Estimated by a model fitted to DFT

surrogate r2SCAN+rVV10 run on Fm-3m Au(111) on Fd-3m Bi2Sn2O7(110) (remark: this method failed a lab check: work of separation) finished: work of separation per unit area = 0.59 J m-2